Rb3BiO3 in No. 77, interstitial bismuth (Bi(i)), in the growth that favours it most by ML-r²SCAN with HSE06 band edges (remark: further charges may be stable) => E_form (EF at midgap) 2.89 eV
Ge4SeS3 in No. 2, fluorine substitutional on sulfur (F(S)), in the growth that favours it most by ML-r²SCAN+rVV10 with HSE06 band edges (remark: further charges may be stable) => E_form (EF at midgap) 1.25 eV
IrSe2 in No. 62, bromine substitutional on selenium (Br(Se)), in the growth that favours it most by ML-r²SCAN with HSE06 band edges (remark: further charges may be stable) => E_form (EF at midgap) 1.02 eV
SrAg2GeS4 in P3221, Th on Ag's site, in the growth that favours it most by ML-r²SCAN with HSE06 band edges (remark: further charges may be stable) => E_form (EF at midgap) 2.83 eV